Estimates from a network trained on simulations for materials that may not exist (not simulated directly)

We ran ML-r²SCAN on a neutral vacant B site in CoFe2TiB2 (P4/nmm, tetragonal) (B-rich) and found that its formation energy is 1.97 eV. When PtGe on O-terminated diamond(110) is calculated with ML-r²SCAN, the interface energy is 1.44 J/m². When HgK2Rb2Sb2 (R-3m, rhombohedral) is calculated with ML-r2SCAN+rVV10, the formation energy is -0.54 eV/atom. When melt-quenched amorphous (GeO2)0.54(ZnO)0.46 is calculated with ML-r2SCAN+rVV10 (remark: a learned potential made the glass), the Young's modulus is 75 GPa.